Sr$_{6}$Mg$_{7}$F$_{26}$ (Fmm2) was studied in ML-DFT-r2SCAN, where its frequency of the strongest IR mode equals 415 cm^-1.

Within ML-r2SCAN+rVV10 and r2SCAN, KAg2NbBr8 (P1) is found to have a frequency of the strongest IR mode of 223 cm^-1.

GdO$_{2}$ (Pmc2$_{1}$) was studied in ML-DFT-r2SCAN, where its frequency of the strongest IR mode equals 230 cm^-1.

RbSr$_{3}$Te$_{6}$P$_{11}$ (P$\bar{3}$m1) was studied in ML-r2SCAN+rVV10 and r2SCAN, where its frequency of the strongest IR mode equals 335 cm^-1.

Sn(BF$_{4}$)$_{2}$ (Pnma) was studied in ML-r2SCAN+U and HSE06, where its frequency of the strongest IR mode equals 1010 cm^-1.

Within ML-DFT-r2SCAN, Nb$_{3}$P$_{2}$O$_{5}$ (I$\bar{4}$3m) is found to have a frequency of the strongest IR mode of 630 cm^-1.

BeCd$_{2}$O$_{3}$ (Imm2) was studied in ML-r2SCAN+rVV10 and r2SCAN, where its frequency of the strongest IR mode equals 563 cm^-1.

Within ML-DFT-r2SCAN, RbGe$_{3}$SbO$_{9}$ (P$\bar{6}$c2) is found to have a frequency of the strongest IR mode of 788 cm^-1.

LiCaCu$_{2}$(HPO$_{4}$)$_{2}$(PO$_{4}$) (C2/c) was studied in ML-r2SCAN+U and HSE06, where its frequency of the strongest IR mode equals 2725 cm^-1.

La$_{9}$In$_{3}$Fe$_{3}$SnO$_{24}$ (P2$_{1}$/c) was studied in ML-DFT-r2SCAN, where its frequency of the strongest IR mode equals 272 cm^-1.

Within ML-DFT-r2SCAN, In2Ga2Cu4S7O (C2) is found to have a frequency of the strongest IR mode of 407 cm^-1.

Fr$_{2}$CuCl$_{4}$ (Pnma) was studied in ML-r2SCAN+rVV10 and r2SCAN, where its frequency of the strongest IR mode equals 303 cm^-1.

Within ML-DFT-r2SCAN, BaRaZn$_{3}$Ge$_{2}$O$_{9}$ (C2/m) is found to have a frequency of the strongest IR mode of 709 cm^-1.

Within ML-r2SCAN+U, C10H15N3OS (P-1) is found to have a frequency of the strongest IR mode of 2324 cm^-1.

Within ML-DFT-r2SCAN, BeCl$_{2}$ (P4$_{2}$/mnm) is found to have a frequency of the strongest IR mode of 524 cm^-1.

SrYInTe$_{4}$ (P2/m) was studied in ML-r2SCAN+rVV10 and r2SCAN, where its frequency of the strongest IR mode equals 138 cm^-1.

Within ML-r2SCAN and HSE06, Ho$_{2}$CuTi$_{4}$O$_{12}$ (P$\bar{1}$) is found to have a frequency of the strongest IR mode of 406 cm^-1.

Within ML-DFT-r2SCAN, Be$_{2}$Y$_{2}$O$_{5}$ (Pnma) is found to have a frequency of the strongest IR mode of 584 cm^-1.

Hg3MgF6 (R-3m) was studied in ML-r2SCAN+U and HSE06, where its frequency of the strongest IR mode equals 416 cm^-1.

Within ML-r2SCAN+rVV10 and r2SCAN, La2AsAuS7 (P-1) is found to have a frequency of the strongest IR mode of 335 cm^-1.

Ba$_{4}$UPaCu$_{4}$Te$_{10}$ (Cc) was studied in ML-DFT-r2SCAN, where its frequency of the strongest IR mode equals 114 cm^-1.

Within ML-r2SCAN+rVV10 and r2SCAN, Ca$_{3}$As$_{4}$ (Fdd2) is found to have a frequency of the strongest IR mode of 184 cm^-1.

Within ML-DFT-r2SCAN, CaSn(PO$_{4}$)$_{2}$ (C2/c) is found to have a frequency of the strongest IR mode of 982 cm^-1.

CsLa(CO$_{3}$)$_{2}$ (P$\bar{1}$) was studied in ML-r2SCAN and HSE06, where its frequency of the strongest IR mode equals 1479 cm^-1.